ML-r²SCAN predicts that Al12CuSr4 (space group Im-3m, cubic) has a modulus of rigidity of 42.3 GPa.

ML-r²SCAN+U+rVV10 gives K3Na8Fe(BrO3)2(MoO4)6·6H2O (space group R-3, rhombohedral) a modulus of rigidity of 16.6 GPa.

ML-r²SCAN gives Sn2Nb4CaBaO14 (space group Immm, orthorhombic) a modulus of rigidity of 68 GPa.

ML-r²SCAN gives Mg3Se4 (space group Fd-3m, cubic) a modulus of rigidity of 17.1 GPa.

ML-GGA-PBEsol predicts that Sn5Hf9Ge4P3 (space group Imm2, orthorhombic) has a modulus of rigidity of 71 GPa.

ML-r²SCAN gives CoMnLaSi2 (space group I-4m2, tetragonal) a modulus of rigidity of 74 GPa.

ML-r²SCAN+rVV10 predicts that KBiMn4Te3 (space group Amm2) has a modulus of rigidity of 10.2 GPa.

ML-r²SCAN predicts that Al6Mg3GeC7 (space group P-1, triclinic) has a modulus of rigidity of 103 GPa.

ML-GGA-PBEsol gives Al3ThLa12N6 (space group P4/mmm, tetragonal) a modulus of rigidity of 43.2 GPa.

ML-r²SCAN predicts that CaTbNi6As7Pt6 (space group P2/m, monoclinic) has a modulus of rigidity of 42.1 GPa.

ML-r²SCAN predicts that CsIn2Ti2F15 (space group C2) has a modulus of rigidity of 14.8 GPa.

ML-r²SCAN gives Er3AlGe8Rh8 (space group P-3m1, trigonal) a modulus of rigidity of 55 GPa.

ML-r²SCAN predicts that Sr2La3Ga4Ag9P3 (space group P-1) has a modulus of rigidity of 31.4 GPa.

ML-r²SCAN gives Ir3KO6 (space group P63/m, hexagonal) a modulus of rigidity of 28.0 GPa.

ML-r²SCAN gives ZnAgTe32Pb30 (space group Cmce, orthorhombic) a modulus of rigidity of 16.8 GPa.

ML-r²SCAN predicts that Cd8NiMg3 (space group R3m, rhombohedral) has a modulus of rigidity of 23.0 GPa.

ML-r²SCAN gives Ir3Pt5As3 (space group P-1) a modulus of rigidity of 57 GPa.

ML-r²SCAN predicts that Ga4Ir3Y (space group Im-3m, cubic) has a modulus of rigidity of 61 GPa.

ML-r²SCAN predicts that Zr6EuSbO16 (space group P1, triclinic) has a modulus of rigidity of 77 GPa.

ML-r²SCAN gives K3Rb2V5S5O30 (space group P212121) a modulus of rigidity of 13.5 GPa.

ML-r²SCAN+rVV10 predicts that Rb3KPo2 (space group P-4m2) has a modulus of rigidity of 5.1 GPa.

ML-r²SCAN predicts that Ni4Cu4CoFe3Ga3Al (space group C2/m, monoclinic) has a modulus of rigidity of 62 GPa.

ML-r²SCAN+U predicts that HVO3 (space group C2/c, monoclinic) has a modulus of rigidity of 11.9 GPa.

ML-r²SCAN predicts that Ir7NiN16 (space group P1, triclinic) has a modulus of rigidity of 205 GPa.

ML-r²SCAN predicts that Mn4IrPdSr2 (space group Amm2, orthorhombic) has a modulus of rigidity of 27.4 GPa.

ML-r²SCAN gives Ru4Tl3O14 (space group C2, monoclinic) a modulus of rigidity of 70 GPa.

ML-r²SCAN+rVV10 predicts that SnGeSe2 (space group P21/m) has a modulus of rigidity of 19.6 GPa.

ML-r²SCAN gives Ni6Cu2Zn3Sr3B4 (space group R-3m, rhombohedral) a modulus of rigidity of 47.1 GPa.

ML-r²SCAN gives NbTi9O15 (space group P-1) a modulus of rigidity of 82 GPa.

ML-r²SCAN predicts that Ti3SbH (space group Pm-3m, cubic) has a modulus of rigidity of 56 GPa.

ML-r²SCAN predicts that PrZn5 (space group P6/mmm) has a modulus of rigidity of 47.0 GPa.

ML-r²SCAN predicts that Ag5Cu6In5AlMg6 (space group C2, monoclinic) has a modulus of rigidity of 36.9 GPa.